Machine-learning estimates for known or invented materials (not simulated directly).

crystal  symmetry  system  method  remark  result
aluminum orthophosphate  P3₁21  Be substitutional on Al (Be_Al)  ML-r2SCAN with HSE06 band edges  further charges may be stable  transition level above valence band (0/-1) 2.53 eV
Sc₃GaTe₆  Cmc2₁  Ba substitutional on Sc (Ba_Sc)  ML-r2SCAN+rVV10 with HSE06 band edges  further charges may be stable  transition level above valence band (+1/0) 0.01 eV
SiGe (Ge fraction 0.34375)/Ge heterojunction on Si₀.₇₅Ge₀.₂₅(001)  -  -  ML-HSE06 + SOC  this method failed a lab check  electron barrier from the first layer into the second 0.29 eV
Bi₂O₂Se(103) deposited on Si₃Ge(112) [diamond structure (110)]  -  -  ML-r2SCAN+rVV10 with HSE06 band edges  -  valence offset (film less substrate) -1.06 eV
Sr₃W₂O₉  R3̄c  Hf substitutional on W (Hf_W)  ML-DD-RSH-CAM  further charges may be stable  transition level above valence band (0/-1) 2.36 eV
SrCa₂Zr₇Co₇Ir₈(112̄3) slab  R3m  -  an ML model of the study of adsorption in HSE06 (starting from r2SCAN's structures)  -  adsorption energy of CO by HSE06 -2.67 eV
AgClF₆  P2₁  -  ML-r2SCAN+rVV10  -  mean electron effective mass 3.4 m_e
amorphous Si85Al8Pt7 oxide  -  -  ML-r2SCAN+rVV10  a learned potential made the glass  Young's modulus 68 GPa